Calculated results with some random noise added

approximate HSE06 gives a scandium atom occupying a silicon site paired with a carbon interstitial in 4H-SiC [P63mc] a +1/0 charge-state transition energy above the VBM of 1.33 eV.
approximate HSE06 gives Sr on the Hf sublattice with Sc at a site normally held by Hf as its nearest neighbour in polar orthorhombic HfO2 (remark: the host may rearrange around Sc_Hf–Sr_Hf(+1)) a ε(+1/0) − E_V of 0.89 eV.
approximate HSE06 predicts that the Ga-on-Si substitution and substitutional N on the O site on neighbouring sites in α-quartz SiO2 has a +1/0 thermodynamic level (from VBM) of 2.01 eV.
approximate HSE06 gives N on O's site next to N on O's site in anatase TiO2 (remark: a level of N_O–N_O may be missing) a transition level above valence band (+4/+2) of 2.8 eV.
approximate HSE06 predicts that a vacant O site in wurtzite BeO has a +2/+1 thermodynamic level (from VBM) of 3.73 eV.
approximate HSE06 predicts that a complex of a germanium atom occupying an aluminum site and substitutional titanium on the aluminum sublattice in α-Al2O3 has a (+1/-1) level measured from the valence band maximum of 5.17 eV.
approximate HSE06 predicts that Si on C's site next to interstitial C in diamond has a location of ε(+1/0) above the valence band edge of 0.92 eV.
approximate HSE06 predicts that the first-neighbour pair formed by F substituting for N and the S-on-N substitution in wurtzite GaN has a +3/+1 thermodynamic level (from VBM) of 1.94 eV.